# Machine-learning estimates for possibly hypothetical materials (not first-principles results)

When HfGe2 on O-terminated diamond(110) is calculated with ML-r2SCAN with HSE06 band edges (remark: this method failed a lab check), the Schottky barrier height for electrons is 3.31 eV.
We ran ML-r2SCAN with HSE06 band edges on Sc5Si3 on α-Ga2O3 (0001) (remark: this method failed a lab check) and found that its Schottky barrier height for electrons is -0.08 eV.
When NiSi2 on AlGaN2 (000-1) is calculated with ML-r2SCAN with HSE06 band edges (remark: this method failed a lab check), the Schottky barrier height for electrons is 0.86 eV.
When YSi on BeTe (001) is calculated with ML-r2SCAN with HSE06 band edges (remark: this method failed a lab check), the Schottky barrier height for electrons is 1.41 eV.
When PtSn2 on AlGaSb2(001) is calculated with ML-r2SCAN with HSE06 band edges (remark: this method failed a lab check), the Schottky barrier height for electrons is 0.50 eV.
We ran ML-r2SCAN with HSE06 band edges on Li on AlGaN2 (000-1) (remark: this method failed a lab check) and found that its Schottky barrier height for electrons is 1.80 eV.
When LaPt5 on Si (001), with S segregation is calculated with ML-r2SCAN with HSE06 band edges (remark: this method failed a lab check), the Schottky barrier height for electrons is 0.54 eV.
We ran ML-r2SCAN with HSE06 band edges on Nb4N5 on Cd2SeTe(110) (remark: this method failed a lab check) and found that its Schottky barrier height for electrons is -0.04 eV.
When YB12 on 4H-SiC (000-1) is calculated with ML-r2SCAN with HSE06 band edges (remark: this method failed a lab check), the Schottky barrier height for electrons is 1.99 eV.
We ran ML-r2SCAN with HSE06 band edges on ErPt3 on CdTe(001) (remark: this method failed a lab check; 4f levels left out) and found that its Schottky barrier height for electrons is 0.36 eV.
We ran ML-r2SCAN with HSE06 band edges on Yb3Si5 on GaN(0001) (remark: this method failed a lab check) and found that its Schottky barrier height for electrons is 0.91 eV.
We ran ML-r2SCAN with HSE06 band edges on TiCu on CdSe(000-1) (remark: this method failed a lab check) and found that its Schottky barrier height for electrons is 0.05 eV.